Compound & Symmetry & Case & Method & Remark & Result \\
\hline
PbHfO₃/KTaO₃ interface, strained to La₀.₅Bi₀.₅Al₀.₂₅In₀.₇₅O₃ (001) & - & - & an ML model of a dielectric-dependent hybrid with spin–orbit coupling & this method failed a lab check & conduction-band edge of the second layer above that of the first layer -0.5 eV \\
O₄SbSc & Cmmm, orthorhombic & - & ML-r2SCAN & without LO-TO splitting & highest Γ-point phonon frequency 768 cm^-1 \\
Pm-3m BaSnO3(110) on Fm-3m CaS(100) & - & - & ML-r2SCAN+rVV10 with HSE06 band edges & - & valence-band edge of the film above that of the substrate -2.1 eV \\
As₄Ra₄Sn & P4₂/nmc, tetragonal & (001) surface plane, from the bulk band edges & ML-r2SCAN+rVV10 & - & ionization energy 3.0 eV \\
crystalline Co₃Ta deposited on a-HfO₂ & - & - & ML-r2SCAN & a learned potential made the glass & W_sep (unrelaxed) 3.1 J m-2 \\
monolayer PdSe2 on Ir(111) & - & - & ML-r2SCAN+rVV10 & - & W_ad (unrelaxed) 2.7 J m-2 \\
Pt with I in solid solution (600 K) & - & - & ML-r2SCAN & - & grain boundary segregation free energy -1.0 eV \\
Sc3InSe4 & C2/m & - & ML-r2SCAN+rVV10 & - & formation energy -1.6 eV atom⁻¹ \\
LuSc3O6 & R-3 & - & ML-r2SCAN & - & static dielectric constant 15 \\
CdFO₃Ta & P2₁/m, monoclinic & - & ML-r2SCAN & - & effective mass of holes 5 m₀ \\
AsGePZn & I2₁2₁2₁, orthorhombic & As vacancy defect (VAs) & ML-r2SCAN+rVV10 with HSE06 band edges & further charges may be stable & transition level ε(0/−1) measured from the VBM 0.5 eV \\
L10 AuFe & - & (110) surface plane & ML-r2SCAN & - & workfunction 4.7 eV \\
Fe₃Ga₂Ni₃ & Pmmm, orthorhombic & - & ML-r2SCAN & - & intraband plasma frequency 4.3 eV \\
crystalline Nb3ScN4 on amorphous HfO2 & - & - & ML-r2SCAN & a learned potential made the glass & W_sep (unrelaxed) 2.0 J m-2 \\
GaP₀.₀₆₂₅As₀.₉₃₇₅/InP interface, strained to GaSb (001) & - & - & ML-HSE06 with spin–orbit coupling & this method failed a lab check & conduction-band edge of the second layer above that of the first layer 0.3 eV \\
potassium niobate & Pc, monoclinic & - & ML-PBEsol & - & static dielectric constant 53 \\
O₃SbTl₃ & P2₁3, cubic & - & ML-r2SCAN & without LO-TO splitting & highest Γ-point phonon frequency 612 cm^-1 \\
Cr₃W deposited on a-Al₂O₃ & - & - & ML-r2SCAN & a learned potential made the glass & W_sep (unrelaxed) 2.6 J m-2 \\
amorphous Si77Y18In5 oxynitride with 30% N & - & - & ML-r2SCAN with HSE06's shift & a learned potential made the glass; this method failed a lab check & predicted band gap energy by the Tauc method 4.8 eV \\
Cu₃Sb₄Tb₃ & I4̄3d, cubic & - & ML-r2SCAN & - & K_0 86 GPa \\
Ir₂SiV & Fm3̄m, cubic & (331) surface plane & ML-r2SCAN & - & E_ads of OH (r2SCAN) -1.1 eV \\
Ga₅Pr₂Rh₃ & Ibam, orthorhombic & - & ML-r2SCAN & 4f levels left out & predicted band gap E_g 0.0 eV \\
AlB₂Mn₂Re₅ & Pbam, orthorhombic & - & ML-r2SCAN & - & predicted band gap E_g 0.0 eV \\
AlAs0.4375Sb0.5625/AlP0.5Sb0.5 on InP(001) & - & - & ML-HSE06 with spin–orbit coupling & this method failed a lab check & valence-band edge of the first layer above that of the second layer 0.2 eV \\